- tetragonal strontium tungstate (space group I4₁/a), migration of the Sr interstitial, ion charge: 2, path: the easiest: ML-HSE06 on a learned potential's paths migration barrier 0.37 eV
- orthorhombic H₆Na₃Rh (space group Pnma): ML-r²SCAN predicted band gap 3.35 eV
- tetragonal AgIn₅S₈ (space group P4̄2m): ML-r2SCAN+rVV10 predicted band gap 0.98 eV
- monoclinic neodymium monosilicate (space group C2/c), neutral Nd monovacancy, Nd-rich: ML-r²SCAN formation energy 13.60 eV
- interface of InGaAs (In content 62.5%) with In₀.₅Al₀.₅As₀.₅Sb₀.₅ (substrate: GaSb(001)): ML-HSE06 with spin–orbit coupling (remark: this method failed a lab check) electron barrier from the first layer into the second 0.86 eV
- tetragonal Be₂H₂Se (110) (space group I4̄2d), from the bulk band edges: ML-r²SCAN ionization potential 6.58 eV
- Zn in Ir at 850 K: ML-r²SCAN free energy of segregation to grain boundaries -0.30 eV
- rhombohedral InO₃Sc (101̄4) (space group R3̄), from the bulk band edges: ML-r²SCAN ionization potential 7.40 eV
- AgTa3S6 (space group P63/mcm): ML-r²SCAN shear modulus 30.0 GPa
- Sr0.5Pb0.5Zr0.75Sn0.25O3/Ba0.5Pb0.5Hf0.75Ti0.25O3 on Ba0.5Sr0.5Zr0.75Sn0.25O3(001): an ML model of a dielectric-dependent hybrid with spin–orbit coupling (remark: this method failed a lab check) hole barrier from the first layer into the second 0.21 eV
- tetragonal Bi₅Nb₃O₁₅ (space group I4̄m2), (Nb_Bi + Bi_Nb) defect complex, charge: 0: ML-r²SCAN energy to exchange two nearby atoms 1.90 eV
- orthorhombic Ca₄CoO₈Sb (130) (space group Cmmm): ML-r²SCAN ionization potential 4.03 eV